The numbers that follow are not calculations or measurements: all are machine-learned estimates of what the specified method would give. Some random noise has been added.

The surrogate HSE06 functional places the binding energy Eb (isolated defects minus complex) for neutral defects for a defect pair of the Pd interstitial and a Bi-for-O substitution in rhombohedral LaAlO3 at 3.5 eV.
Our surrogate HSE06 estimate of the association energy for neutral pair from neutral constituents (positive means attraction) for a bromine dopant on an oxygen site paired with the fluorine interstitial in cuprite (cuprous oxide) is 1.6 eV.
With surrogate HSE06, the complex binding energy for neutral pair from neutral constituents (positive = bound) for the (Li$_\text{i}$–Au$_\text{B}$) defect complex in zincblende boron arsenide is 1.5 eV.
Within the surrogate HSE06 approximation, the association energy (positive if bound) for neutral defects for the molybdenum-vacancy pair (Mo_i–Va_As) in zinc-blende GaAs (F-43m) takes the value 2.0 eV.
Method: surrogate HSE06; property: pair binding energy for neutral defects (> 0 is attractive); structure: an As(Zn)-Na(i) pair in zinc telluride; value: 0.6 eV.
The short answer is that the surrogate HSE06 binding energy Eb (positive if bound) for neutral pair from neutral constituents for a complex of an arsenic-on-oxygen substitution and molybdenum at an interstitial site in α-quartz GeO₂ (P3₁21) is 3.1 eV.
Surrogate HSE06 puts the binding energy for neutral defects (positive = bound) for the Vac_S-Ni_Zn complex in zinc-blende ZnS at 1.6 eV.
Density functional theory with surrogate HSE06 puts the binding energy for an added W atom on top of the layer immediately neighbouring an adsorbed Al atom in 1L WS<sub>2</sub> (remark: all defects neutral) at 1.4 eV.
Checked the surrogate HSE06 binding energy (positive if they attract) (between neutral defects) for a complex of W on the Hf site and a vacancy on the O sublattice in HfO₂ (Pca2₁, orthorhombic) and got 2.31 eV.
With surrogate HSE06, the complex binding energy (neutral defects, > 0 is attractive) for a Hf–B defect pair (HfC–BC) in diamond (carbon) is 1.8 eV.
